The numbers that follow are not calculations or measurements: all are machine-learned estimates of what the specified method would give. Some random noise has been added.

Here the neutral-state binding energy for Zr at an interstitial site immediately neighbouring a single Br atom replacing As in zinc-blende GaAs is given by surrogate HSE06 as 0.51 eV.
Q: What is the surrogate HSE06 pair binding energy for Fe substituting for B and F at a site normally held by N on neighbouring sites in BN (F-43m) (remark: all defects neutral)? A: 0.9 eV.
When the Ge_Al substitutional defect and the V_As defect on neighbouring sites in zinc-blende AlAs is treated with surrogate HSE06, the pair stabilization energy (energy saved by combining two neutral defects into a neutral complex) is 1.16 eV.
The entry for a vacant Ti site and Ti at an interstitial site in adjacent positions in the anatase TiO2 lattice records the surrogate HSE06 pair binding strength (energy by which the neutral pair lies below its separate neutral constituents) as 9.2 eV.
In surrogate HSE06, the neutral-pair binding energy associated with the O-on-As substitution and the La-on-B substitution side by side in BAs is about 3.7 eV.
We report the surrogate HSE06 pair binding strength (energy by which the neutral pair lies below its separate neutral constituents) for H on the Mo sublattice paired with the Si-on-Mo substitution at nearest-neighbour distance in monolayer MoTe2 as 1.20 eV.
For a single Ru interstitial immediately neighbouring an interstitial N atom in SiC (P63mc), we find the surrogate HSE06 pair binding energy (neutral charge states, negative if unbound) to be about 3.1 eV.
With exchange and correlation described by surrogate HSE06, the neutral-state binding energy for ZrO2 (P21/c) containing interstitial Pt and H substituting for O as nearest neighbours is 3.1 eV.
Going by surrogate HSE06, the defect binding energy (pair and separate parts all uncharged, positive means bound) for one Mg atom in place of a host W atom and the Te-on-S substitution side by side in monolayer WS2 should be 0.41 eV.
